Estimates for ideal, clean interfaces

[estimated r2SCAN+rVV10] Fd3̄m Fe₃O₄(100)/Fm3̄m GeTe(100) stack (remark: this method failed a lab check: work of separation): interfacial work of separation = 1.1 J m⁻²
[estimated r2SCAN+rVV10] Im3̄m Cs(110)/Cmcm Zr₃AlN(021) stack: interfacial work of separation = 0.8 J m⁻²
[estimated r2SCAN+rVV10] Li(110) coating on Mo₂B(101) (remark: this method has passed no lab check, and failed one on pairs that react): interfacial work of separation = 2.3 J m⁻²
[estimated r2SCAN+rVV10] P6₃/mmc PdTe(101̄0)/P3̄m1 PtSe₂(0001) stack: interfacial work of separation = 0.4 J m⁻²
[estimated r2SCAN+rVV10] I4₁/amd Sn(100)/Ibam Ba₂ZnAs₂(010) stack (remark: this method failed a lab check: work of separation): interfacial work of separation = 0.9 J m⁻²
[estimated r2SCAN+rVV10] P63/mmc Os(10-11) on Pnnm OsP2(001) (remark: this method failed a lab check: work of separation): interfacial work of separation = 4.5 J m⁻²
[estimated r2SCAN+rVV10] Pm-3m YPt3(110) on Fm-3m PaN(100): interfacial work of separation = 4.1 J m⁻²
[estimated r2SCAN+rVV10] Pm3̄m MgAu(100)/Fm3̄m ScB₁₂(100) stack: interfacial work of separation = 2.4 J m⁻²
[estimated r2SCAN+rVV10] Fd3̄m YRh₂(100)/I4̄2m Cu₂ZnGeS₄(001) stack (remark: this method failed a lab check: work of separation): interfacial work of separation = 2.4 J m⁻²
[estimated r2SCAN+rVV10] Rh(001) coating on CaF₂(110) (remark: this method failed a lab check: a work of adhesion's change between two substrates): interfacial work of separation = 0.7 J m⁻²
[estimated r2SCAN+rVV10] Pm3̄m NbIr₃(111)/P2₁2₁2₁ BaSiO₃(001) stack (remark: this method failed a lab check: work of separation): interfacial work of separation = 1.3 J m⁻²
[estimated r2SCAN+rVV10] P6₃/mcm Y₅Si₃(101̄0)/F4̄3m InAs(110) stack (remark: this method failed a lab check: work of separation): interfacial work of separation = 1.9 J m⁻²
[estimated r2SCAN+rVV10] Fd3̄m ZnAl₂O₄(110)/Cmce BaB₂Se₆(001) stack: interfacial work of separation = 0.7 J m⁻²
[estimated r2SCAN+rVV10] Al(111) coating on RhSi(001) (remark: this method has passed no lab check, and failed one on pairs that react): interfacial work of separation = 2.5 J m⁻²
[estimated r2SCAN+rVV10] P6₃/mmc Dy(0001)/Pmn2₁ Cu₂MgSiS₄(010) stack (remark: this method failed a lab check: work of separation): interfacial work of separation = 1.9 J m⁻²
[estimated r2SCAN+rVV10] Fm3̄m Pb(110)/P3̄m1 PtTe₂(0001) stack: interfacial work of separation = 0.6 J m⁻²
[estimated r2SCAN+rVV10] Im3̄m Li(110)/Cmc2₁ Y₃GaO₆(110) stack (remark: this method failed a lab check: work of separation): interfacial work of separation = 1.3 J m⁻²
[estimated r2SCAN+rVV10] Fm3̄m TaC(100)/Pmn2₁ Cu₃PSe₄(010) stack (remark: this method failed a lab check: work of separation): interfacial work of separation = 1 J m⁻²
[estimated r2SCAN+rVV10] P3₂21 SiO₂(101̄0)/Pm3̄m SrMnO₃(111) stack: interfacial work of separation = 3.1 J m⁻²
[estimated r2SCAN+rVV10] Fddd TiSi2(111) on P6/mmm YCo5(10-10): interfacial work of separation = 3.9 J m⁻²
[estimated r2SCAN+rVV10] P4/nmm CuMnAs(001)/I4̄2d MgSiAs₂(001) stack (remark: this method failed a lab check: work of separation): interfacial work of separation = 2 J m⁻²
[estimated r2SCAN+rVV10] P2/c YTaO₄(001)/F4̄3m AlAs(110) stack: interfacial work of separation = 1.3 J m⁻²
[estimated r2SCAN+rVV10] I4/mmm In(101)/I4/mmm Ba₂SnO₄(001) stack (remark: this method failed a lab check: work of separation): interfacial work of separation = 0.8 J m⁻²
[estimated r2SCAN+rVV10] Pnma YAlO3(001) on R-3c NdAlO3(11-20): interfacial work of separation = 3.4 J m⁻²
[estimated r2SCAN+rVV10] Cmc2₁ WP₂(111)/P6₃/mmc ZrNi₃(0001) stack: interfacial work of separation = 3.8 J m⁻²
[estimated r2SCAN+rVV10] Pnma Ni2Si(001) on Pm-3m TiIr3(100): interfacial work of separation = 4.9 J m⁻²
[estimated r2SCAN+rVV10] P4/mbm Nb₃B₂(110)/Cmce Ba₅Sb₄(201) stack (remark: this method failed a lab check: work of separation): interfacial work of separation = 1.9 J m⁻²
[estimated r2SCAN+rVV10] Fm-3m Cu(111) on Pnma ZrGe(010): interfacial work of separation = 2.8 J m⁻²
[estimated r2SCAN+rVV10] I-4 Cu2ZnGeTe4(100) on Cmc21 Sr2Nb2O7(010): interfacial work of separation = 0.2 J m⁻²
[estimated r2SCAN+rVV10] Pm3̄n Mo₃Ge(100)/Fm3̄m Xe(100) stack (remark: this method failed a lab check: work of separation): interfacial work of separation = 0.3 J m⁻²
[estimated r2SCAN+rVV10] Fm3̄m Ca(111)/Im3̄m Na(110) stack: interfacial work of separation = 0.7 J m⁻²
[estimated r2SCAN+rVV10] Fm-3m PtSn2(111) on Pa-3 CoS2(100): interfacial work of separation = 0.9 J m⁻²